Surrogate-model predictions (not first-principles results).

ZnGaAlO₄ (Imma) by ML-r²SCAN -> average linear thermal expansivity at T = 300 K 6 10⁻⁶/K
LaYMg₃Se₆(010) surface (P2₁/c) by ML-r2SCAN+rVV10 -> surface energy per unit area 0.7 J/m^2
Ga₀.₉₃₇₅Al₀.₀₆₂₅N/In₀.₁₂₅Al₀.₅₆₂₅Ga₀.₃₁₂₅N heterojunction, coherently strained to (0001)-oriented GaN by ML-HSE06 + spin-orbit coupling (remark: this method failed a lab check) -> conduction band step from the first layer to the second layer 0.2 eV
LiNbFe₂P₂ (P4mm) by ML-r²SCAN -> free-carrier plasma frequency 1.8 eV
C8H4KNO2 (P21/c), O vacancy by ML-HSE (remark: further charges may be stable) -> (+1/0) level relative to the valence band maximum 1.0 eV
BiV7O19 (P-6c2) by ML-r2SCANh (remark: without LO-TO splitting) -> ω_max(Γ) 1093 cm-1
Fr2S3 (Cmc21) by ML-r²SCAN -> electronic part of the relative permittivity (ε_el) 3.7
Al₂Ga₂Ag₄Te₉S₂ (I4̄) by ML-r2SCAN+rVV10 -> average electron effective mass 0.4 m_e
Li₂CaTa₂Nb₂O₈ (P2/m) by ML-r²SCAN -> bulk modulus K 175 GPa
AlSb₀.₉₃₇₅As₀.₀₆₂₅/In₀.₆₂₅Al₀.₃₇₅As₀.₇₅Sb₀.₂₅ heterojunction, coherently strained to (001)-oriented InAs by ML-HSE06 + spin-orbit coupling (remark: this method failed a lab check) -> conduction band step from the first layer to the second layer -0.8 eV
Sc3OAg4 (P4/mmm), (113) surface by ML-r²SCAN -> surface energy per unit area 1.2 J/m^2
strontium tetraborate(101) surface (Pnma), from the bulk band edges by ML-r²SCAN -> E_vac − E_VBM 6.7 eV
BiIrS (P213), P on S's site by ML-r2SCAN with HSE06 band edges (remark: further charges may be stable) -> (0/−1) level relative to the valence band maximum 0.0 eV
GaGeAsTeSe glass (atomic ratio Ga:Ge:As:Te:Se = 11:25:18:31:15) by ML-r2SCAN+D3 (remark: a learned potential made the glass) -> formation energy per atom -0.1 eV/atom
1L GaS contacted by Ru(112̄0) by ML-r2SCAN+rVV10 with HSE06 band edges (remark: this method failed a lab check) -> barrier height Φ_Bn 0.9 eV
C₁₈H₆F₁₀ (P1̄) by ML-r2SCAN+rVV10 -> modulus of rigidity 6 GPa